Estimated by a model fitted to DFT

compound  functional  remark  result
Rb2HgO2 (001) on a Ca2AsI (10-14) substrate  ML-predicted r2SCAN+rVV10  -  ideal work of separation (W_sep) 0.21 J/m²
Pt (111)/ZrSiO4 (100) stack  ML-predicted r2SCAN+rVV10  this method failed a lab check: a work of adhesion's change between two substrates  separation work 0.99 J/m²
Y (0001)/WC-terminated W2C (110) stack  ML-predicted r2SCAN+rVV10  this method has passed no lab check, and failed one on pairs that react  separation work 4.05 J/m²
ZrB2 (11-20) on a Hf3AlN (010) substrate  ML-predicted r2SCAN+rVV10  -  ideal work of separation (W_sep) 4.64 J/m²
R-3m RbTmS2(10-14) on I4/mcm RbN3(112)  ML-predicted r2SCAN+rVV10  -  ideal work of separation (W_sep) 0.42 J/m²
NdRhO3 (100) on a BiAlO3 (11-20) substrate  ML-predicted r2SCAN+rVV10  -  ideal work of separation (W_sep) 2.96 J/m²
Se (10-10) on an orthorhombic BaTiO3 (010) substrate  ML-predicted r2SCAN+rVV10  -  ideal work of separation (W_sep) 0.34 J/m²
PdF4 (010) on a cubic HfO2 (111) substrate  ML-predicted r2SCAN+rVV10  -  ideal work of separation (W_sep) 1.29 J/m²
SiC2N4 (110) on a PbTe (110) substrate  ML-predicted r2SCAN+rVV10  -  ideal work of separation (W_sep) 0.37 J/m²
CoAl (100) on an AgScSe2 (0001) substrate  ML-predicted r2SCAN+rVV10  this method failed a lab check: work of separation  ideal work of separation (W_sep) 2.07 J/m²
Sr2NBr (10-14) on a cubic CuI (110) substrate  ML-predicted r2SCAN+rVV10  -  ideal work of separation (W_sep) 0.8 J/m²
YOF (0001) on a Nd2O3 (0001) substrate  ML-predicted r2SCAN+rVV10  -  ideal work of separation (W_sep) 1.43 J/m²
Nb(110) on Li3PO4(110) (lithiophosphate structure)  ML-predicted r2SCAN+rVV10  this method failed a lab check: a work of adhesion's change between two substrates  separation work 0.72 J/m²
MoSi2 (101) on a CaMg2Bi2 (0001) substrate  ML-predicted r2SCAN+rVV10  this method failed a lab check: work of separation  ideal work of separation (W_sep) 1.46 J/m²
SrHg (111) on a La4Ti3O12 (0001) substrate  ML-predicted r2SCAN+rVV10  this method failed a lab check: work of separation  ideal work of separation (W_sep) 1.63 J/m²
I4/mmm Mn2Au(001) on Fm-3m NaBr(100)  ML-predicted r2SCAN+rVV10  this method failed a lab check: work of separation  ideal work of separation (W_sep) 0.46 J/m²
Bi2Ru2O7 (111) on a cubic GeTe (111) substrate  ML-predicted r2SCAN+rVV10  this method failed a lab check: work of separation  ideal work of separation (W_sep) 1.08 J/m²
HfRu (111) on a Cu3Al (100) substrate  ML-predicted r2SCAN+rVV10  -  ideal work of separation (W_sep) 3.79 J/m²
Imm2 Cu2SnTe3(010) on I-43m Pd16S7(110)  ML-predicted r2SCAN+rVV10  -  ideal work of separation (W_sep) 1.56 J/m²
Co2MnGa (100) on a VNi3 (101) substrate  ML-predicted r2SCAN+rVV10  -  ideal work of separation (W_sep) 5.39 J/m²
Fm-3m K2Pt(110) on F-43m AlP(110)  ML-predicted r2SCAN+rVV10  -  ideal work of separation (W_sep) 1.08 J/m²
Fm-3m NdSe(100) on I4/mmm Ca4Sb2O(001)  ML-predicted r2SCAN+rVV10  this method failed a lab check: work of separation  ideal work of separation (W_sep) 0.59 J/m²
MgSiAs2 (001) on a FeP2 (101) substrate  ML-predicted r2SCAN+rVV10  -  ideal work of separation (W_sep) 2.23 J/m²
Ru5Si3 (010) on a K3OI (100) substrate  ML-predicted r2SCAN+rVV10  this method failed a lab check: work of separation  ideal work of separation (W_sep) 1.53 J/m²